Compound & Symmetry & Case & Functional & Remark & Ionisation energy [eV] \\
\hline
Fr₂Li₂GeO₄ & P1̄, No. 2 & (101)-oriented surface, from the bulk band edges & ML-HSE06 & - & 4.49 \\
Ti3Ta2V4WO20 & Cmm2 & (113) surface, from the bulk band edges & ML-r2SCAN+U & - & 5.88 \\
AgBiPtS₃ & P2₁2₁2₁, No. 19 & (101)-oriented surface, from the bulk band edges & ML-r2SCAN+rVV10 & - & 5.27 \\
C₁₆H₂₃N₃O₆ & P1, No. 1 & (112)-oriented surface, from the bulk band edges & ML-r2SCAN & - & 5.76 \\
SrYCuTe₃ & P2₁/m, No. 11 & (104̄)-oriented surface, from the bulk band edges & ML-r2SCAN+rVV10 & - & 4.45 \\
Mg₃SiO₅ & P2₁, No. 4 & (001)-oriented surface, from the bulk band edges & ML-HSE06 & - & 7.43 \\
KSbSe2 & C2/c & (021) surface, from the bulk band edges & ML-r2SCAN+rVV10 & - & 4.41 \\
La₃TbO₆ & R3̄, No. 148 & (0001)-oriented surface, from the bulk band edges & ML-HSE06 & 4f levels left out & 4.54 \\
BiAgOSe & P4/nmm, No. 129 & (102)-oriented surface, from the bulk band edges & ML-HSE06 & - & 5.17 \\
tetraindium triselenide & Pnnm, No. 58 & (110)-oriented surface, from the bulk band edges & ML-HSE06 & - & 4.96 \\
SrLaAuSe₂S & Cmcm, No. 63 & (011)-oriented surface, from the bulk band edges & ML-r2SCAN+rVV10 & - & 5.72 \\
RbNaPdF6 & P312 & (10-11) surface, from the bulk band edges & ML-r2SCAN & - & 8.04 \\
Ag₇NbS₆ & Pc, No. 7 & (210)-oriented surface, from the bulk band edges & ML-r2SCAN & - & 5.85 \\
metaarsenic acid & P1, No. 1 & (021)-oriented surface, from the bulk band edges & ML-r2SCAN & - & 8.96 \\
TeO2 & P212121 & (001) surface, from the bulk band edges & ML-HSE06 & - & 6.90 \\
RbScO₂ & R3̄m, No. 166 & (101̄4)-oriented surface, from the bulk band edges & ML-r2SCAN & - & 3.77 \\
Hf₂Fe₂CoCu₂F₁₆ & Amm2, No. 38 & (001)-oriented surface, from the bulk band edges & ML-HSE06 & - & 6.14 \\
Si₈BC₆N & Pmn2₁, No. 31 & (010)-oriented surface, from the bulk band edges & ML-r2SCAN & - & 4.96 \\
TaVO₄ & C2/m, No. 12 & (301̄)-oriented surface, from the bulk band edges & ML-HSE06 & - & 6.49 \\
MgZn₂CdTe₄ & F222, No. 22 & (131)-oriented surface, from the bulk band edges & ML-HSE06 & - & 5.81 \\
samarium oxysulfide & P3̄m1, No. 164 & (101̄2)-oriented surface, from the bulk band edges & ML-r2SCAN & 4f levels left out & 5.44 \\
La2S3 & Fddd & (103) surface, from the bulk band edges & ML-r2SCAN & - & 5.60 \\
Li₂SrThSe₄ & P2/m, No. 10 & (001)-oriented surface, from the bulk band edges & ML-HSE06 & - & 5.09 \\
SrSn₄Te₅ & I4/mmm, No. 139 & (110)-oriented surface, from the bulk band edges & ML-r2SCAN+rVV10 & - & 3.89 \\